Surrogate-model predictions

{"compound": "wurtzite GaN", "system": "interstitial H next to interstitial O", "method": "ML-predicted HSE06", "binding energy for all-neutral constituents [eV]": 1.61}
{"compound": "monoclinic HfO2", "system": "substitutional indium on the hafnium sublattice next to phosphorus at a hafnium site", "method": "ML-predicted HSE06", "binding energy of the -2 complex [eV]": 0.05}